Estimated by a model fitted to DFT

Compound & Functional & Remark & Ideal work of separation [J/m²] \\
\hline
RuAl(110) on a rock salt-structured BaO(001) substrate & ML-r²SCAN+rVV10 & this method failed a lab check: a work of adhesion's change between two substrates & 0.92 \\
cubic Mg2Sn (111) on top of hexagonal BaNiO3 (10-10) & ML-r²SCAN+rVV10 & - & 1.51 \\
KDyS$_2$(10-14) (R-3m) deposited on RbLaSe$_2$(0001) (R-3m) & ML-r²SCAN+rVV10 & - & 0.3 \\
LaAsTe(001) (Pnma) deposited on Bi$_2$GeTe$_4$(0001) (R-3m) & ML-r²SCAN+rVV10 & - & 0.5 \\
Co(100) (Fm-3m) deposited on Cu(111) (Fm-3m) & ML-r²SCAN+rVV10 & - & 3.59 \\
F-43m AlP(110) on R-3c TeO3(01-12) & ML-r²SCAN+rVV10 & - & 3.18 \\
Pnma PdGe(011) on I-42d MgGeP2(100) & ML-r²SCAN+rVV10 & this method failed a lab check: work of separation & 1.34 \\
ErMg(111) (Pm-3m) deposited on PrCd(100) (Pm-3m) & ML-r²SCAN+rVV10 & - & 2.06 \\